All results below come from a machine-learned surrogate that estimates what the named method would give; none is a calculation or measurement. Some random noise has been added.

As for a vacancy with three Se on neighbouring lattice sites in Si (Fd-3m) with a single vanadium interstitial attached (remark: all defects neutral), the stepwise interstitial binding energy with ML-HSE06 comes out at 1.00 eV.
According to ML-HSE06, the binding energy (energy released when two neutral defects form a neutral pair) for Se at a site normally held by O as a nearest neighbour of a single vanadium atom replacing Al in θ-Al2O3 equals 0.35 eV.
The ML-HSE06 number for the binding energy (cost of moving the two defects far apart, all species neutral) of an extra Zr atom between lattice sites next to a vacancy left by a missing N atom in wurtzite GaN is 2.1 eV.
Estimated dopant segregation energy for interstitial Sc at the boundary between SiGe(001) and a film of W (remark: an idealized interface) (ML-r2SCAN): -2.88 eV.
The ML-r2SCAN value of the work of separation (relaxed, with the impurity staying on whichever surface gives the lower energy) for an overlayer of Sb(0001) on WO2(111) (tugarinovite structure) with Cl at a dose of 4.6e14 cm^-2 at the buried interface (remark: not checked against measurements) is 0.06 J/m².
The ML-r2SCAN number for the interface segregation energy of C at a site normally held by Si at the Si(001) face beneath a layer of Mo (remark: an idealized interface) is -0.6 eV.
Applied to As at a site normally held by Se and Si at a site normally held by Zn in adjacent positions in the ZnSe lattice (remark: all defects neutral), ML-HSE06 gives the pair binding energy as 3.27 eV.
